Formula & Space group & Functional & Result \\
\hline
YNiIn$_{3}$ & Pm$\bar{3}$m, no. 221 & ML-r2SCAN meta-GGA & 12 component of the elastic stiffness tensor in Voigt notation 52 GPa \\
Zr$_{4}$V$_{2}$W$_{3}$Re$_{3}$ & R$\bar{3}$m, no. 166 & ML-r2SCAN meta-GGA & d ln M/d ln V 8.55 \\